Estimated by a model fitted to DFT

Crystal	Space group	System	Functional	Remark	Result
rutile SnO2	-	sodium replacing a tin atom next to a chromium interstitial	estimated HSE06	shallow levels aren't counted	ε(+1/0) referenced to the valence band edge 1.54 eV
polar orthorhombic HfO2	-	complex of rhenium in place of one hafnium atom and a H_i interstitial	estimated HSE06	shallow levels aren't counted	+2/0 level relative to the VBM 3.71 eV
diamond cubic Si	Fd-3m	nearest-neighbor pair of a Be atom at an interstitial site and a Te_Si substitution	ML-HSE06	shallow levels aren't counted	+2/+1 level, VBM-referenced 0.81 eV
wurtzite GaN	-	sodium in place of one gallium atom paired with a Re_Ga substitution	ML-predicted HSE06	shallow levels aren't counted	0/-1 thermodynamic level (from VBM) 2.47 eV
rutile GeO2	-	complex of Al replacing a Ge atom and Sc at a Ge site	estimated HSE06	shallow levels aren't counted	0/-1 charge-state transition energy above the VBM 0.72 eV
monoclinic ZrO2	-	one Al atom in place of a host Zr atom with the Cu_Zr substitutional defect as its nearest neighbour	ML-predicted HSE06	shallow levels aren't counted	energy of the 0/-1 transition above the valence band top 1.16 eV
wurtzite ZnO	P63mc	I_O substitution next to the oxygen vacancy	ML-estimated HSE06	shallow levels aren't counted	thermodynamic +3/+1 level above the valence band 1.17 eV
cubic BN	-	1NN complex of K at a site normally held by B with C at a site normally held by N	surrogate HSE06	shallow levels aren't counted	transition level above valence band (-1/-2) 3.49 eV
wurtzite BeO	-	nearest-neighbor pair of yttrium at a beryllium site and a carbon atom occupying an oxygen site	estimated HSE06	shallow levels aren't counted	transition level for +5/+4 relative to the VBM 0.19 eV
zinc-blende InP	-	Hf on In's site next to W on In's site	ML-estimated HSE06	shallow levels aren't counted	ε(+1/0) referenced to the valence band edge 1.32 eV
rhombohedral LaAlO3	R-3c	complex of C in place of one Al atom and P on the La site	ML-predicted HSE06	shallow levels aren't counted	transition level for -1/-3 relative to the VBM 4.41 eV
β-Si3N4	-	Sb-on-Si substitution and interstitial Cr on neighbouring sites	surrogate HSE06	shallow levels aren't counted	+1/0 level relative to the VBM 2.62 eV